Surrogate-model predictions (not first-principles results).

According to an ML model of a dielectric-dependent hybrid + SOC, β-Ga2O3/β-Al0.5In0.5GaO3 on β-In0.5Ga1.5O3(010) (remark: this method failed a lab check) has a CBO (β-Al$_{0.5}$In$_{0.5}$GaO$_{3}$ − β-Ga$_{2}$O$_{3}$) of 0.06 eV.
At the ML-r2SCAN level, PdPt$_{8}$In$_{2}$ (Immm, #71) shows a compression modulus of 213 GPa.
At the ML-r2SCAN, quasi-harmonic to first order level, YCo$_{2}$SnC (Cmcm, #63) shows a r²SCAN orientation-averaged coefficient of linear thermal expansion at 300 K of 9.5 ppm/°C.
According to ML-r2SCAN with HSE06 band edges, a film of ScPt on InAlAs$_{2}$ (001) (remark: this method failed a lab check) has an electron barrier height of 0.36 eV.